{"compound": "GaLa on amorphous Al2O3", "method": "ML-r²SCAN", "remark": "a learned potential made the glass; this method failed a lab check", "effective workfunction Φ_eff [eV]": 3.34}
{"compound": "Lu3Hf on amorphous HfSiO4", "method": "ML-r²SCAN", "remark": "a learned potential made the glass; this method failed a lab check", "effective workfunction Φ_eff [eV]": 3.71}
{"compound": "interface between largely disordered TiZn and a-ZrO₂, interfacial oxygen 2 nm⁻²", "method": "ML-r²SCAN", "remark": "a learned potential made the glass; this method failed a lab check", "effective workfunction Φ_eff [eV]": 3.70}
{"compound": "interface between crystalline IrPt and a-Al₂O₃, interfacial oxygen 4.5 nm⁻²", "method": "ML-r²SCAN", "remark": "a learned potential made the glass; this method failed a lab check", "effective workfunction Φ_eff [eV]": 6.26}